Ca2Mg3Si4 (No. 14) by ML-r²SCAN => ωp 2.5 eV
ordered Mg0.5Zn2.5Ga (No. 71) by ML-r²SCAN => ωp 7.1 eV
Ba4Pt5Sc (No. 123) by ML-r²SCAN => ωp 3.6 eV
AcCd2Zn2 (No. 139) by ML-r²SCAN => ωp 5.6 eV
As2CuHf3La3 (No. 189) by ML-r²SCAN => ωp 2.5 eV
PtSr2Zn (No. 38) by ML-r²SCAN => ωp 3.9 eV
Cu2PdTi2 (No. 71) by ML-r²SCAN => ωp 3.4 eV
Pd5GaSb (P4/mmm) by ML-r²SCAN => ωp 3.6 eV
AuNb3 (No. 221) by ML-r²SCAN => ωp 5.1 eV
Cu2Mn3Pt3 (No. 221) by ML-r²SCAN => ωp 3.8 eV
Co2InLu2 (No. 65) by ML-r²SCAN => ωp 3.5 eV
zirconium diantimonide (No. 129) by ML-r²SCAN => ωp 3.8 eV
La2YGe2 (P4/mbm) by ML-r2SCAN, from the Fermi surface => mean plasma energy ħω_p 2.1 eV
GaRhSrZn (No. 160) by ML-r²SCAN => ωp 5.0 eV
Pt2SiSr (No. 180) by ML-r²SCAN => ωp 2.9 eV
Y2Si3Ge3Rh2 (I4mm) by ML-r²SCAN => ωp 3.7 eV
Mg4RuTi5 (No. 187) by ML-r²SCAN => ωp 2.4 eV
CoMgMo2 (No. 25) by ML-r²SCAN => ωp 3.1 eV
AlLi4Ni2Zr (No. 164) by ML-r²SCAN => ωp 4.0 eV
Ga12In3Pd (No. 123) by ML-r²SCAN => ωp 7.6 eV
Ca3Mg6Ni2Zn7 (No. 44) by ML-r²SCAN => ωp 4.6 eV
Ti3SnB4Pb2 (P-6m2) by ML-r²SCAN => ωp 4.3 eV
Cd8EuSb16Sr8Yb7 (No. 187) by ML-r2SCAN+rVV10 => ωp 0.5 eV
Ba10Ca8Cu15Pt5Sb12 (No. 4) by ML-r²SCAN => ωp 1.5 eV